Estimates from a network trained on simulations for known or invented materials

crystal; symmetry; case; functional; result
Na2PtO2; Immm; evaluated at temperature T = 300 K; ML-DFT (r2SCAN); isotopically pure lattice thermal conductivity 20.1 W/(m K)
BiSbTe3; P2_1/m; evaluated at temperature T = 300 K; ML-DFT (r2SCAN); isotopically pure lattice thermal conductivity 1.04 W/(m K)
Zr2Pd2InBi; I-42d; at 300 K; ML-DFT (r2SCAN); isotopically pure lattice thermal conductivity 8.1 W/(m K)
CH2O2F2·HF; P2_1; evaluated at temperature T = 300 K; ML-r2SCAN+rVV10; isotopically pure lattice thermal conductivity 1.33 W/(m K)
Be3CrN4; P-43m; at 300 K; ML-DFT (r2SCAN); isotopically pure lattice thermal conductivity 89 W/(m K)
La2In2Ga2As3P3; Pmc2_1; temperature: 300; ML-DFT (r2SCAN); mean lattice thermal conductivity with one isotope of each element at 300 K by the Boltzmann equation in r2SCAN 4.1 W/(m K)
YGaO3; R-3c; at 300 K; ML-DFT (r2SCAN); isotopically pure lattice thermal conductivity 2.80 W/(m K)
Cu2Al2Te3S; C2; -; ML-DFT (r2SCAN); mean lattice thermal conductivity with one isotope of each element at 300 K by the Boltzmann equation in r2SCAN 7.2 W/(m K)
CuInGeTe4; I-4; evaluated at temperature T = 300 K; ML-DFT (r2SCAN); isotopically pure lattice thermal conductivity 3.6 W/(m K)
MgBeS2; P-4m2; temperature: 300; ML-DFT (r2SCAN); mean lattice thermal conductivity with one isotope of each element at 300 K by the Boltzmann equation in r2SCAN 34 W/(m K)
In2TeSe4; C2/m; at 300 K; ML-DFT (r2SCAN); isotopically pure lattice thermal conductivity 2.02 W/(m K)
C3H10HgI3N; P2_1/c; -; ML-DFT (r2SCAN); mean lattice thermal conductivity with one isotope of each element at 300 K by the Boltzmann equation in r2SCAN 0.60 W/(m K)
SrCaCo2CuF11; Pnna; evaluated at temperature T = 300 K; ML-r2SCAN+U; isotopically pure lattice thermal conductivity 1.34 W/(m K)
CdInPS; Pmn2_1; temperature: 300; ML-DFT (r2SCAN); mean lattice thermal conductivity with one isotope of each element at 300 K by the Boltzmann equation in r2SCAN 16.2 W/(m K)
Rb2LiSc3S6; P1; temperature: 300; ML-DFT (r2SCAN); mean lattice thermal conductivity with one isotope of each element at 300 K by the Boltzmann equation in r2SCAN 1.96 W/(m K)
Mg3Ga4Sn4Ge3O19; P-1; -; ML-DFT (r2SCAN); mean lattice thermal conductivity with one isotope of each element at 300 K by the Boltzmann equation in r2SCAN 2.65 W/(m K)
Sn2GeO6; Pnma; -; ML-r2SCAN+rVV10; mean lattice thermal conductivity with one isotope of each element at 300 K by the Boltzmann equation in r2SCAN 19.2 W/(m K)
Cd2BeSi2O7; P-42_1m; -; ML-DFT (r2SCAN); mean lattice thermal conductivity with one isotope of each element at 300 K by the Boltzmann equation in r2SCAN 4.4 W/(m K)
PdGeS3; Pnnm; evaluated at temperature T = 300 K; ML-r2SCAN+rVV10; isotopically pure lattice thermal conductivity 14.1 W/(m K)
KNbCr2Si6N12; P6_3/mcm; -; ML-DFT (r2SCAN); mean lattice thermal conductivity with one isotope of each element at 300 K by the Boltzmann equation in r2SCAN 56 W/(m K)
CaZn3S4; I-42m; evaluated at temperature T = 300 K; ML-DFT (r2SCAN); isotopically pure lattice thermal conductivity 5.1 W/(m K)
Pd3V2S8; P-3m1; evaluated at temperature T = 300 K; ML-r2SCAN+rVV10; isotopically pure lattice thermal conductivity 2.76 W/(m K)
Ba2GaGeP; P2_1/m; -; ML-DFT (r2SCAN); mean lattice thermal conductivity with one isotope of each element at 300 K by the Boltzmann equation in r2SCAN 1.93 W/(m K)
Mg2Al2Se3S2; P31m; evaluated at temperature T = 300 K; ML-r2SCAN+rVV10; isotopically pure lattice thermal conductivity 9.4 W/(m K)